{"formula": "monoclinic As6Pd3Ru4Au2", "sg": "C2/m, no. 12", "xc": "ML-r2SCAN", "bulk resistivity at room temperature [μΩ-cm]": 50}
{"formula": "orthorhombic Ac5Si3", "sg": "Pbam, no. 55", "xc": "ML-r2SCAN", "bulk resistivity at room temperature [μΩ-cm]": 204}
{"formula": "hexagonal Sr4Ca3La3Si14", "sg": "P-62m, no. 189", "xc": "ML-r2SCAN", "bulk resistivity at room temperature [μΩ-cm]": 117}
{"formula": "PdIn2Pb2", "sg": "C2/c", "xc": "ML-r2SCAN", "bulk resistivity at room temperature [μΩ-cm]": 44}
{"formula": "tetragonal LaTa", "sg": "P4/mmm, no. 123", "xc": "ML-PBEsol", "bulk resistivity at room temperature [μΩ-cm]": 51}
{"formula": "tetragonal Sc2RuIn", "sg": "P4/mmm, no. 123", "xc": "ML-r2SCAN", "bulk resistivity at room temperature [μΩ-cm]": 13}
{"formula": "cubic Hf6AlSi6Ru2", "sg": "Fm-3, no. 202", "xc": "ML-r2SCAN", "bulk resistivity at room temperature [μΩ-cm]": 115}
{"formula": "tetragonal CeMg5ZnAg", "sg": "P4/mbm, no. 127", "xc": "ML-r2SCAN", "bulk resistivity at room temperature [μΩ-cm]": 28}
{"formula": "Y2Sn3Se5", "sg": "R-3m", "xc": "ML-r2SCAN", "bulk resistivity at room temperature [μΩ-cm]": 91}
{"formula": "monoclinic Ca2BC2", "sg": "C2/m, no. 12", "xc": "ML-r2SCAN", "bulk resistivity at room temperature [μΩ-cm]": 37}
{"formula": "Fe14CoSi", "sg": "Cmmm", "xc": "ML-r2SCAN", "bulk resistivity at room temperature [μΩ-cm]": 18}
{"formula": "Ga7Si", "sg": "Fm-3m", "xc": "ML-PBEsol", "bulk resistivity at room temperature [μΩ-cm]": 9}
{"formula": "Nb4SrSi", "sg": "P4/mcc", "xc": "ML-r2SCAN", "bulk resistivity at room temperature [μΩ-cm]": 87}
{"formula": "Cr3Ag4Al", "sg": "I4/mmm", "xc": "ML-PBEsol", "bulk resistivity at room temperature [μΩ-cm]": 24}
{"formula": "monoclinic RbNi5Bi2Pd3PtF", "sg": "P2_1/m, no. 11", "xc": "ML-r2SCAN", "bulk resistivity at room temperature [μΩ-cm]": 39}
{"formula": "PdHf2Te4", "sg": "P-3m1", "xc": "ML-r2SCAN", "bulk resistivity at room temperature [μΩ-cm]": 116}
{"formula": "cubic PtSbS", "sg": "P2_13, no. 198", "xc": "ML-r2SCAN", "bulk resistivity at room temperature [μΩ-cm]": 73}
{"formula": "rhombohedral UHfNb2C4", "sg": "R3m, no. 160", "xc": "ML-r2SCAN", "bulk resistivity at room temperature [μΩ-cm]": 51}
{"formula": "tetragonal ZrGa3", "sg": "I4/mmm, no. 139", "xc": "ML-r2SCAN", "bulk resistivity at room temperature [μΩ-cm]": 12}
{"formula": "monoclinic Ta10I7", "sg": "C2/m, no. 12", "xc": "ML-r2SCAN", "bulk resistivity at room temperature [μΩ-cm]": 215}
{"formula": "ScZrN2", "sg": "Cmmm", "xc": "ML-r2SCAN", "bulk resistivity at room temperature [μΩ-cm]": 12}
{"formula": "tetragonal Sr8MgHg2As8", "sg": "P4_2/nmc, no. 137", "xc": "ML-r2SCAN", "bulk resistivity at room temperature [μΩ-cm]": 124}
{"formula": "triclinic LaZrSi2P6Pt6", "sg": "P1, no. 1", "xc": "ML-r2SCAN", "bulk resistivity at room temperature [μΩ-cm]": 77}
{"formula": "cubic Ni2Zn3Ge", "sg": "Fd-3m, no. 227", "xc": "ML-r2SCAN", "bulk resistivity at room temperature [μΩ-cm]": 17}